Machine-learning estimates, not calculations

Crystal  Symmetry  Case  Theory  Result
hafnon (hafnium silicate)  -  Hf-site In paired with a Ni interstitial  ML-estimated HSE06  binding energy (positive if they attract) (In_Hf(-1) + Ni_i(+1) → In_Hf–Ni_i(0)) 0.7 eV
α-quartz SiO2  P3221  Ca on Si's site next to Na on Si's site  ML-estimated HSE06  binding energy (positive if they attract) (Ca_Si(-2) + Na_Si(-3) → Ca_Si–Na_Si(-5)) -2.37 eV
alpha-alumina  -  O-site C paired with Al-site Li  ML-estimated HSE06  binding energy (positive if they attract) (C_O(+4) + Li_Al(-1) → C_O–Li_Al(+3)) 5.06 eV
zinc-blende Si0.5Ge0.5  -  F interstitial paired with a Mn interstitial, ordered alloy  surrogate HSE06  binding energy (positive if they attract) (between neutral defects) 1.57 eV